# Approximate values from a learned model for materials that may not exist (not simulated directly)

* monoclinic Rb2GeO2S [C2/m]: ML-r2SCAN+rVV10 shifted to the HSE06 gap direct optical absorption onset E_onset at 1 μm⁻¹ 4.66 eV
* monoclinic B10H8N4O3Mg [P21]: ML-r2SCAN+rVV10 energy separation between the two highest valence bands 0.001 eV
* monoclinic Cs2TiVS4O16 [C2/m]: ML-r2SCAN+U TD derived from the average phonon frequency 923 K
* Ca3Ru2Pt3In [Amm2]: ML-r²SCAN best-axis ρλ 15.6 ×10⁻¹⁶ Ω m²
* MgFeCoP2 [I4/mmm]: ML-r2SCAN+U Curie–Weiss θ 28 K
* rhombohedral Pd3RhTe6 [R3]: ML-r²SCAN best-axis ρλ 19.8 ×10⁻¹⁶ Ω m²
* monoclinic La2TiCu2 [C2/m]: ML-r²SCAN lowest of the three principal unscreened plasma energies 2.05 eV
* Cs6MoRu2Br18 [P21]: ML-r2SCAN+rVV10 shifted to the HSE06 gap α_direct at λ = 589 nm 4.7 per μm
* ScCe2Se6 [R3]: ML-r2SCAN+rVV10 spin polarisation at the Fermi level 14 %
* orthorhombic Zr3MoN6 [Cmc21]: ML-r²SCAN vibrational zero-point energy 72.9 meV/atom
* monoclinic Cu2ZnSiSe2S2 [C2], Co replacing Cu: ML-r2SCAN, against HSE06's band edges depth ΔE of the deepest defect level from the closer of Ec and Ev 0.69 eV
* V3Cu4Mn [P4/mmm]: ML-r²SCAN reflectance at 650 nm 54.4 %
* rhombohedral BaGe(BO3)2 [R-3], 300 K: ML-r²SCAN median mean free path Λ of thermal energy carriers 24.2 nm
* triclinic V2O3Au3 [P1]: ML-r2SCAN+U C11 207 GPa
* triclinic C22H26Cu2Ge8O18 [P-1]: ML-r2SCAN+rVV10 C33 28 GPa
* tetragonal Be2TeO [I-42d]: ML-r2SCAN shifted to the HSE06 gap RI at 589 nm 2.49
* Ni7Ga22O40 [P2]: ML-r2SCAN+U magnetization M 0.001 μB/atom
* cubic Co2CuSb [Fm-3m]: ML-r²SCAN product of resistivity and mean free path 12.6 ×10⁻¹⁶ Ω m²
* Ba6Ta4Fe6Ni2O27 [P1]: ML-r²SCAN width of the magnon spectrum 89 meV
* rhombohedral Sr8Lu15RuO32 [R-3m]: ML-HSE density 7.74 g/cm3
* B2O3 [P63/m]: ML-r2SCAN shifted to the HSE06 gap RI at 589 nm 1.55
* orthorhombic MgPt2Au2Ti [Fmm2]: ML-r²SCAN product of resistivity and mean free path 18.8 ×10⁻¹⁶ Ω m²
* trigonal RbMgInCl6 [P312]: ML-r2SCAN+rVV10 shifted to the HSE06 gap direct optical absorption onset E_onset at 10 μm⁻¹ 5.84 eV
* Nd2O2Te(103) [I4/mmm] contacted by Mo2GaC(0001) [P63/mmc]: ML-r2SCAN+rVV10 with HSE06 band edges (remark: this method failed a lab check; 4f levels left out) Schottky barrier Φp 1.57 eV